Estimates for ideal, clean interfaces

hexagonal Cr2AlC (0001)/tetragonal TaAs (001) by ML-r²SCAN+rVV10 -> W_sep 5.3 J/m²
TiSi2 (001) (Cmcm)/tetragonal KInTe2 (110) by ML-r²SCAN+rVV10 (remark: this method failed a lab check: work of separation) -> W_sep 0.9 J/m²
cubic TiC (100)/TiO2 (100) (P42/mnm) by ML-r²SCAN+rVV10 (remark: this method failed a lab check: work of separation) -> W_sep 1 J/m²
Ti (0001)/IrO2 (101) stack by ML-r²SCAN+rVV10 (remark: this method has passed no lab check, and failed one on pairs that react) -> W_sep 7 J/m²